We used a machine-learned model to estimate what the named method would give for every value below; these are not calculations or measurements. Some random noise has been added.

Question: For TiN(110) coated with Mo(110), with 7.9e14 atoms/cm² of S at the boundary (remark: this method has passed no lab check, and failed one on pairs that react), what is the interfacial work of separation in estimated r2SCAN+rVV10? Answer: about 1.7 J/m².
We consider As substituting for Ge next to a Si vacancy defect in zinc-blende GeSi (ordered alloy), for which the estimated DFT-HSE06 pair binding energy for neutral defects (energy released on pairing) is 1.3 eV.
Applied to a layer of Mo(110) on a substrate of TaN-ended Ta2N(11-21) with 1.4e15 atoms/cm² of Ti sandwiched between them (remark: this method has passed no lab check, and failed one on pairs that react), estimated r2SCAN+rVV10 gives the relaxed work of adhesion as 4.6 J/m².
For reference, the estimated DFT-r2SCAN interfacial segregation energy (energy at the preferred interface site, taking the semiconductor interior as zero) for the Sb/Ge(110) interface with Nb at an interstitial site (remark: an idealized interface) is -2.37 eV.
According to estimated DFT-r2SCAN, the work of separation after relaxation for the Tl(0001)/B-ended W2B(001) interface after the addition of H impurities at 5.7e14 cm⁻² (remark: not checked against measurements) equals 0.9 J/m².
Entry for a Ni-for-Ti substitution neighboring a Br-for-O substitution in anatase (titanium dioxide): estimated DFT-HSE06 association energy (neutral defects, energy released on pairing) = about 4.2 eV.
Modelling one S atom in place of a host Si atom at the interface of ErSb on SiGe(110) (remark: an idealized interface) with estimated DFT-r2SCAN, one finds that the interfacial segregation energy is -3.1 eV.
Question: For the dopant-decorated vacancy AsSe3V in diamond-cubic germanium (#227), what is the total binding energy (fully separated minus clustered, neutral charge states throughout) in estimated DFT-HSE06? Answer: 7.8 eV.
If you need the pairing energy for neutral defects (isolated defects minus complex) for a substitutional Sn impurity neighboring a Fe interstitial in Si, estimated DFT-HSE06 gives 0.4 eV.
The bulk-to-interface transfer energy (dopant energy at the best interface site minus that in the semiconductor) that estimated DFT-r2SCAN assigns to a single Ti interstitial at the plane of contact between PdSi and Ge(100) (remark: an idealized interface) is -2.62 eV.
Based on estimated DFT-r2SCAN, the interfacial work of separation for Ba(110) in contact with MgSiN2(100) across an interface containing F at 6.2 atoms per nm² (remark: not checked against measurements) is estimated at 1.0 J/m².
